Surrogate-model predictions for real and hypothetical materials (not simulated directly)

Calculations on the (121) surface plane of GaFeO₃ (gallium iron oxide) in Pnma with ML-r2SCAN+U yield a VBM depth below vacuum of 6.69 eV. Calculations on La-terminated La₂SiO₅ (010) with an In (101) overlayer with ML-r2SCAN+rVV10 (remark: this method failed a lab check) yield an ideal work of separation (W_sep) of 0.62 J/m2. Calculations on Sr₂₄B₇N₂₃ in P4mm with ML-DFT-r2SCAN yield a modulus of rigidity (G) of 24.3 GPa. Calculations on SrCaCu intermetallic in C2/m with ML-DFT-r2SCAN yield an E_form of -0.03 eV per atom. Calculations on Zr3AlCrAs4 in Cm with ML-DFT-r2SCAN yield a bulk elastic modulus of 108 GPa. Calculations on Cs₃AsO₄ (cesium arsenate) in Pnma with ML-r2SCAN+rVV10 yield a bulk elastic modulus of 33.0 GPa. With ML-r2SCAN+rVV10 with HSE06 band edges, we obtain for Zr(0001) on Nb2O5(100) (B-type pentoxide structure) an n-SBH of 0.44 eV. With ML-DFT-r2SCAN, we obtain for LiHg₂AlS₄ (lithium mercury aluminum sulfide) in Pc a bulk elastic modulus of 53 GPa. Calculations on YInSeO in P6̄m2 with ML-r2SCAN and r2SCAN+rVV10 yield an electronic contribution to the dielectric constant of 8.7. With ML-DFT-r2SCAN, we obtain for Al₃Ti deposited on a-HfSiO₄ (remark: a learned potential made the glass) a work of separation with slabs frozen at the interface geometry of 1.17 J/m2. Calculations on Ag vacancy in BaAgAlSe3 in P21/m with ML-DD-RSH-CAM (remark: further charges may be stable) yield a (-/0) defect level above the top of the valence band of 0.09 eV. Calculations on YNbPd₂Se₅ (yttrium niobium palladium selenide) in Cm with ML-r2SCAN+rVV10 yield a bulk elastic modulus of 54 GPa. With ML-DFT-r2SCAN, we obtain for BaPd₃Si₅ (barium palladium silicide) in P6₃mc a bulk elastic modulus of 109 GPa. With ML-r2SCAN, averaged at 300 K, over all directions, we obtain for Ca6GaGeO6 in P-62m an average hole effective mass of 1.40 mₑ. With ML-r2SCAN+U, we obtain for Mg₃Mo₂O₉ (magnesium molybdenum oxide) in P2₁/m a modulus of rigidity (G) of 33.2 GPa. Calculations on ZrMo₂ (100) on top of hexagonal GaN (112̄0) with ML-r2SCAN+rVV10 with HSE06 band edges (remark: this method failed a lab check) yield an n-SBH of 1.03 eV.